Approximate values: calculated results with some random noise added.

Note on Ag on Zn's site next to interstitial Li in wurtzite ZnO (P63mc): binding energy for neutral defects (positive = bound) with approximate HSE06 is 2.52 eV.
Turning to a missing Al atom neighboring Al-site Y in alpha-alumina (R-3c, rhombohedral) (remark: Y_Al–v_Al can rearrange into a lower defect; v_Al can rearrange into a lower defect), the approximate HSE06 binding energy for Y(Al)× + v(Al)′ → (Y(Al)-v(Al))′ (positive = bound) amounts to about 1.0 eV.
For reference, the approximate r²SCAN E_f^vac for W migration by the vacancy mechanism in Ni (Fm-3m, fcc, on Ni's site, paired with a vacancy of Ni) is about 1.7 eV.
For interstitial H neighboring As-site C in cubic boron arsenide, approximate HSE06 gives the binding energy for neutral defects (positive = bound) as about 2.77 eV.
Evaluating the solute–vacancy pair binding energy (negative = repulsive) for v(Nb)-mediated Ru(Nb) diffusion in Nb (niobium) with approximate r²SCAN gives about 0.21 eV.
Approximate HSE06 | v(O)-mediated Cl(O) diffusion in zircon-type ZrSiO4 (I41/amd, tetragonal, q=+1) (remark: At the highest saddle the closed shell isn't the lowest electronic state) | maximum E_saddle among steps that move the dopant | about 3.41 eV
Within the approximate r²SCAN approximation, the solute partitioning energy from silicon into Si0.5Ge0.5 for Si0.5Ge0.5 on (001) Si with C substitution for either Ge or Si at the interface (1.69×10¹⁴ per cm²) (remark: the alloy is an ordered stand-in) takes the value about 0.19 eV.
The metastable (−1/0) acceptor level above the valence band obtained with approximate HSE06 for Ga-site Zn neighboring Ga-site Be in GaN (gallium nitride) is 0.15 eV.
For the valence band offset (ZnSiAs2 relative to BaCu2O2) of a ZnSiAs2(100) (I-42d)/BaCu2O2(001) (I41/amd) junction, approximate r²SCAN+rVV10 with HSE06 band edges yields about 1.1 eV.
System: Cu as an interstitial at the interface of Ge on Si0.25Ge0.75(001) (1.59×10¹⁴ per cm²) (remark: another sort of site lies lower; the alloy is an ordered stand-in); functional: approximate HSE06; energy of an interstitial in Ge away from the interface, relative to the main interface site: 0.13 eV.
[approximate HSE06] The binding energy for Fermi level at the host's own trapped hole's level (positive = bound) for Zr-site Ti neighboring Zr-site Mg in monoclinic zirconia (remark: the host may rearrange around Mg_Zr–Ti_Zr(+2); the host may rearrange around Mg_Zr(+2); the host may rearrange around Ti_Zr(+2)) is about -0.3 eV.
For reference, the approximate r²SCAN (VASP, on a learned potential's structure, cutoff ev: 450, mesh ang: 32) grain boundary segregation energy per defect for a Σ11(332) grain boundary in Ir with Cl for its roomy atom and Cl for its tight atom is -2.70 eV.
For the binding energy for Al(Si)′ + Cr(i)• → (Al(Si)-Cr(i))× (positive = bound) for interstitial Cr neighboring substitutional Al in Si (silicon), the approximate HSE06 value is 0.37 eV.
Going by approximate HSE06 + SOC, the valence band offset (Hg0.625Mg0.375S relative to CdS0.25Se0.75) for the interface of Hg0.625Mg0.375S with CdS0.25Se0.75 on InP(110) should be about -0.42 eV.
